ML-r²SCAN, quasi-harmonic to first order predicts that BiCdSc2 (Cmcm) has an average linear CTE at 300 K (r2SCAN) of 13.9 10⁻⁶/K.
ML-r²SCAN+rVV10 gives NbCa2 (I4/mmm) an average linear thermal expansion coefficient at 300 K of 14.9 10⁻⁶/K.
ML-r²SCAN gives CoFe6V (I4/mmm) an average linear thermal expansion coefficient at 300 K of 10.0 10⁻⁶/K.
ML-r²SCAN, quasi-harmonic to first order gives Zr3SiTe (Cmcm) an average linear CTE at 300 K (r2SCAN) of 8.7 10⁻⁶/K.
ML-r²SCAN, quasi-harmonic to first order gives Ga3PdCe (Cmcm) an average linear CTE at 300 K (r2SCAN) of 13.5 10⁻⁶/K.
ML-r²SCAN, quasi-harmonic to first order predicts that EuSrCl4 (I41/amd) has an average linear CTE at 300 K (r2SCAN) of 22.2 10⁻⁶/K.
ML-r²SCAN gives RuGd3O7 (Cmc21) an average linear thermal expansion coefficient at 300 K of 6.1 10⁻⁶/K.
ML-r²SCAN predicts that SrY2ZnO5 (Pnma) has an average linear thermal expansion coefficient at 300 K of 10.9 10⁻⁶/K.
ML-r²SCAN, quasi-harmonic to first order predicts that AuMoNi2Si (R3m) has an average linear CTE at 300 K (r2SCAN) of 10.6 10⁻⁶/K.
ML-r²SCAN+rVV10 gives MgZnSn2As4 (I-4) an average linear thermal expansion coefficient at 300 K of 5.5 10⁻⁶/K.
ML-r²SCAN predicts that La2O3 (C2/m) has an average linear thermal expansion coefficient at 300 K of 9.9 10⁻⁶/K.
ML-r²SCAN, quasi-harmonic to first order gives Li4TeO5 (P-1) an average linear CTE at 300 K (r2SCAN) of 23.1 10⁻⁶/K.
ML-r²SCAN, quasi-harmonic to first order gives RbMn2As2 (I4/mmm) an average linear CTE at 300 K (r2SCAN) of 18.7 10⁻⁶/K.
ML-r²SCAN gives TiRu3O8 (Immm) an average linear thermal expansion coefficient at 300 K of 4.8 10⁻⁶/K.
ML-r²SCAN, quasi-harmonic to first order predicts that IrLa2SrO6 (I4) has an average linear CTE at 300 K (r2SCAN) of 8.9 10⁻⁶/K.
ML-r²SCAN, quasi-harmonic to first order gives C8H9NO2S (P-1) an average linear CTE at 300 K (r2SCAN) of 23.3 10⁻⁶/K.
ML-r²SCAN, quasi-harmonic to first order predicts that Ti2BN (P-6m2) has an average linear CTE at 300 K (r2SCAN) of 6.4 10⁻⁶/K.
ML-r²SCAN, quasi-harmonic to first order gives Zn5Hg3Se8 (Pm) an average linear CTE at 300 K (r2SCAN) of 6.9 10⁻⁶/K.
ML-r²SCAN gives Mo3Al12Ti10Hf4 (P-3m1) an average linear thermal expansion coefficient at 300 K of 8.1 10⁻⁶/K.
ML-r²SCAN, quasi-harmonic to first order predicts that Ga10V3Tl9Ge2O31 (P42/nmc) has an average linear CTE at 300 K (r2SCAN) of 9.4 10⁻⁶/K.
ML-r²SCAN gives SrRhSb2 (Cmcm) an average linear thermal expansion coefficient at 300 K of 13.3 10⁻⁶/K.
ML-r²SCAN+rVV10, quasi-harmonic to first order gives InScS2 (R3m) an average linear CTE at 300 K (r2SCAN) of 18.2 10⁻⁶/K.
ML-r²SCAN, quasi-harmonic to first order predicts that HfMgLa2O6 (Cmc21) has an average linear CTE at 300 K (r2SCAN) of 8.4 10⁻⁶/K.
ML-r²SCAN, quasi-harmonic to first order predicts that NiLa (Cmcm) has an average linear CTE at 300 K (r2SCAN) of 12.2 10⁻⁶/K.